ML estimates:

With ML-r2SCAN+rVV10, we obtain for amorphous As33Al26Sb26In15 oxide (remark: a learned potential made the glass) a formation energy of -1.97 eV/atom. With ML-r2SCAN+rVV10, we obtain for a-Si33.8In3.8O41.2N21.3 (remark: a learned potential made the glass) a formation energy of -2.13 eV/atom.